non-crystalline SiO<sub>2</sub>-TiO<sub>2</sub>-CaO (molar ratio 51:34:15); ML-DFT-HSE06 (remark: a learned potential made the glass); estimated band gap including tail states 4.5 eV
amorphous As17Ge16Ga51Te16; ML-DFT-HSE06 (remark: a learned potential made the glass); estimated E<sub>g</sub> excluding tail states 1.7 eV
non-crystalline Se<sub>33</sub>S<sub>23</sub>Te<sub>23</sub>Si<sub>13</sub>Sb<sub>8</sub>; ML-r2SCAN+D3 (remark: a learned potential made the glass); estimated E<sub>g</sub> excluding tail states 1.4 eV
non-crystalline SiO<sub>2</sub>-MgO (molar ratio 69:31); ML-DFT-HSE06 (remark: a learned potential made the glass); estimated band gap including tail states 5.5 eV
non-crystalline Si<sub>0.77</sub>Sc<sub>0.16</sub>Sr<sub>0.07</sub>O<sub>0.98</sub>N<sub>0.58</sub>; ML-DFT-HSE06 (remark: a learned potential made the glass); estimated band gap including tail states 4.3 eV
amorphous As11Sb7Te73Se9; ML-r2SCAN+D3 (remark: a learned potential made the glass); estimated E<sub>g</sub> excluding tail states 0.9 eV
amorphous Si12Te64Se24; ML-r2SCAN+D3 (remark: a learned potential made the glass); estimated E<sub>g</sub> excluding tail states 1.1 eV
amorphous Si81La14Ti5 oxide; ML-DFT-HSE06 (remark: a learned potential made the glass); estimated band gap including tail states 5.3 eV
non-crystalline Si<sub>0.58</sub>Al<sub>0.24</sub>Y<sub>0.18</sub>O<sub>0.91</sub>N<sub>0.58</sub>; ML-DFT-HSE06 (remark: a learned potential made the glass); estimated band gap including tail states 4.4 eV
non-crystalline Si<sub>0.73</sub>Al<sub>0.2</sub>Ta<sub>0.07</sub>O<sub>1.07</sub>N<sub>0.58</sub>; ML-DFT-HSE06 (remark: a learned potential made the glass); estimated band gap including tail states 3.9 eV
non-crystalline Si<sub>0.61</sub>Mg<sub>0.32</sub>Y<sub>0.07</sub>O<sub>1.04</sub>N<sub>0.4</sub>; ML-DFT-r2SCAN (remark: a learned potential made the glass); estimated band gap including tail states 3.5 eV
non-crystalline As<sub>20</sub>Te<sub>80</sub>; ML-DFT-HSE06 (remark: a learned potential made the glass); estimated E<sub>g</sub> excluding tail states 1.2 eV
non-crystalline Si<sub>0.48</sub>Sr<sub>0.39</sub>Ti<sub>0.13</sub>O<sub>0.98</sub>N<sub>0.42</sub>; ML-DFT-HSE06 (remark: a learned potential made the glass); estimated band gap including tail states 3.5 eV
amorphous Se20S80; ML-r2SCAN+D3 (remark: a learned potential made the glass); estimated E<sub>g</sub> excluding tail states 2.3 eV
non-crystalline SrO-SiO<sub>2</sub>-Sc<sub>2</sub>O<sub>3</sub> (molar ratio 55.4:42.1:2.6); ML-DFT-r2SCAN (remark: a learned potential made the glass); estimated band gap including tail states 4.1 eV
amorphous Si65Y22Ti13 oxynitride with 30% N; ML-DFT-r2SCAN (remark: a learned potential made the glass); estimated band gap including tail states 2.3 eV
non-crystalline Se<sub>44</sub>Ge<sub>38</sub>Si<sub>14</sub>S<sub>4</sub>; ML-r2SCAN+D3 (remark: a learned potential made the glass); estimated E<sub>g</sub> excluding tail states 1.5 eV
non-crystalline Mg<sub>0.66</sub>Sc<sub>0.34</sub>O<sub>0.65</sub>N<sub>0.35</sub>; ML-DFT-r2SCAN (remark: a learned potential made the glass); estimated band gap including tail states 2.4 eV
non-crystalline Se<sub>77</sub>As<sub>12</sub>Ge<sub>11</sub>; ML-r2SCAN+D3 (remark: a learned potential made the glass); estimated E<sub>g</sub> excluding tail states 1.7 eV
amorphous As75Al25 oxynitride with 8% N; ML-DFT-r2SCAN (remark: a learned potential made the glass); estimated band gap including tail states 3.1 eV
non-crystalline Y<sub>2</sub>O<sub>3</sub>-La<sub>2</sub>O<sub>3</sub>-TiO<sub>2</sub>-Al<sub>2</sub>O<sub>3</sub> (molar ratio 39.1:38.2:18.2:4.5); ML-DFT-HSE06 (remark: a learned potential made the glass); estimated band gap including tail states 4.7 eV
non-crystalline Si<sub>0.71</sub>Y<sub>0.2</sub>Mg<sub>0.09</sub>O<sub>1.25</sub>N<sub>0.37</sub>; ML-DFT-HSE06 (remark: a learned potential made the glass); estimated band gap including tail states 4.7 eV
non-crystalline SiO<sub>2</sub>-MgO-Ta<sub>2</sub>O<sub>5</sub> (molar ratio 56.1:38.1:5.8); ML-DFT-HSE06 (remark: a learned potential made the glass); estimated band gap including tail states 5.3 eV
non-crystalline SiO<sub>2</sub>-Al<sub>2</sub>O<sub>3</sub>-BaO (molar ratio 81.8:10.5:7.7); ML-DFT-HSE06 (remark: a learned potential made the glass); estimated band gap including tail states 5.7 eV